Note: every value here is a machine-learned estimate of the named method's result; none was calculated or measured. Some random noise has been added.

The predicted dopant segregation energy (positive if the dopant prefers the semiconductor interior to every interface site) for an interstitial Al atom at the interface of a-Lu<sub>0.8</sub>Ti<sub>0.2</sub>O<sub>1.6</sub> on Si (001) (remark: an idealized interface; a learned potential made the glass), using estimated r2SCAN, is -3.0 eV.
Estimated r2SCAN segregation energy for Co at an interstitial site located at the Si (001)/YZn (relaxed from COD 1541248) boundary (remark: an idealized interface): -1.8 eV.
Question: For C on the Si sublattice at the boundary between Si (001) and a film of Cd (remark: an idealized interface), what is the segregation energy in estimated r2SCAN? Answer: -0.16 eV.
For In on a host lattice site placed at the TiSi<sub>2</sub>-on-Ge (111) interface (remark: an idealized interface), we find the estimated r2SCAN interfacial dopant segregation energy to be about -0.9 eV.
Q: What is the estimated r2SCAN segregation energy per atom (most stable interface position minus a position inside the semiconductor) for an interface between Cr<sub>3</sub>Ga (relaxed from COD 1524415) and Si (111) containing Al occupying one Si site (remark: an idealized interface)? A: -1.5 eV.
Result for the a-Sc<sub>0.6</sub>La<sub>0.4</sub>O<sub>1.5</sub>/Si (001) heterointerface hosting Zn on the Si sublattice (remark: an idealized interface; a learned potential made the glass), estimated r2SCAN level, dopant segregation energy (positive if the dopant prefers the semiconductor interior to every interface site): about 0.07 eV.
The bulk-to-interface transfer energy (dopant energy at the best interface site minus that in the semiconductor) for the LaGe/Si (001) interface with Zn at a site normally held by Si (remark: an idealized interface), according to estimated r2SCAN, is -1.7 eV.
The estimated r2SCAN result for the segregation energy per dopant atom of Ge on the Si sublattice at the interface between Cu and Si (110) (remark: an idealized interface) is -0.1 eV.
Estimated segregation energy per atom (most stable interface position minus a position inside the semiconductor) for the CaSi/Si (110) heterointerface hosting the As-on-Si substitution (remark: an idealized interface) (estimated r2SCAN): -1.0 eV.
This section concerns interstitial Ru at the plane of contact between a-Zr<sub>0.7</sub>La<sub>0.3</sub>O<sub>1.85</sub> and Si (001) (remark: an idealized interface; a learned potential made the glass), whose segregation energy per atom (most stable interface position minus a position inside the semiconductor) in estimated r2SCAN is about -0.2 eV.
Estimated r2SCAN | interstitial Cl in the interfacial region of VPd<sub>3</sub>/SiGe (001) (remark: an idealized interface) | segregation energy per dopant atom | about -2.5 eV
In estimated r2SCAN, the interfacial segregation energy (energy at the preferred interface site, taking the semiconductor interior as zero) associated with the Cr_i defect at the interface that Si (111) forms with RhGa (remark: an idealized interface) is -1.91 eV.
The dopant segregation energy (best interface site relative to the semiconductor interior, negative if the interface is preferred) that estimated r2SCAN assigns to the In (body-centred tetragonal)/SiGe (001) heterointerface hosting interstitial Cr (remark: an idealized interface) is -0.90 eV.
For an interface between RhGe (MnP type) and Si (001) containing a substitutional Be atom (remark: an idealized interface), the bulk-to-interface transfer energy (dopant energy at the best interface site minus that in the semiconductor) at the estimated r2SCAN level of theory is -1.4 eV.
The estimated r2SCAN value of the segregation energy (minimum dopant energy over interface sites minus its energy within the semiconductor) for a substitutional Se atom at the boundary between Si (111) and a film of YCu<sub>2</sub> (remark: an idealized interface) is -2.5 eV.
Checked the estimated r2SCAN energy of segregation (dopant at the optimal interface site minus dopant in the semiconductor) for a single N interstitial at the buried interface of a-Dy<sub>2</sub>O<sub>3</sub>-covered SiGe (001) (remark: an idealized interface; a learned potential made the glass) and got about -1.4 eV.
For substitutional Al on the Ge site at the junction of Cr<sub>3</sub>Ge (A15) and Ge (111) (remark: an idealized interface), the best-site segregation energy (interface minus semiconductor interior) at the estimated r2SCAN level of theory is -0.9 eV.
For the segregation energy (energy change on moving the dopant from inside the semiconductor to its most stable interface site) of one Fe atom in an interstitial position at the plane of contact between TiSi (FeB type) and SiGe (110) (remark: an idealized interface), estimated r2SCAN yields -2.94 eV.
